Ba6Ca2Ru3TaO18 [P3m1], (10-13) surface, from the bulk band edges
functional: ML-r2SCAN
ionization energy: 3.94 eV

CaZr0.75Sn0.25O3/La0.5Y0.5Al0.75Lu0.25O3 on SrGeO3(001)
functional: an ML model of a dielectric-dependent hybrid + spin-orbit coupling
remark: this method failed a lab check
electron barrier from the first layer into the second: 0.88 eV

RuCuZn4 [C2/m]
functional: ML-r2SCAN
energy of formation: -0.09 eV/atom

amorphous Sb28As20Te52
functional: ML-r2SCAN+rVV10
remark: a learned potential made the glass
Young's modulus: 21.3 GPa

Pbcn W2C(101) on I41/amd HfSiO4(100)
functional: ML-r2SCAN+rVV10 with HSE06 band edges
remark: this method failed a lab check
electron barrier: 2.45 eV

Ag2RuO4 [C2/m]
functional: ML-r2SCAN+U
predicted band gap: 0.00 eV

indium antimonide (110) [F-43m] covered by platinum manganese (001) [P4/mmm]
functional: ML-r2SCAN+rVV10
remark: this method failed a lab check
work of separation: 2.04 J/m²

amorphous Hf2Tb2O7 on GaN
functional: ML-r2SCAN with hybrid band edges
remark: a learned potential made the glass; this method failed a lab check; 4f levels left out
electron barrier: 1.68 eV

La4Bi2O9 [P21/c], Bi on La's site
functional: ML-r2SCAN with HSE06 band edges
remark: further charges may be stable
transition level above valence band (0/-1): 2.96 eV

ML antimonene supported on titanium (11-20)
functional: ML-r2SCAN+rVV10 with HSE06 band edges
remark: this method failed a lab check
electron barrier: 1.27 eV

ML gallium(II) sulfide supported on AuIn2 (111)
functional: ML-r2SCAN+rVV10 with HSE06 band edges
remark: this method failed a lab check
electron barrier: 0.60 eV

GaSiAs [Cmc21]
functional: ML-r2SCAN
mean electron mass: 0.31 m_e